Values estimated by a neural network (not simulated directly)

With ML-HSE06 hybrid DFT, we obtain for CrCl3·6H2O (space group C2/c) an electronic permittivity of 2.49.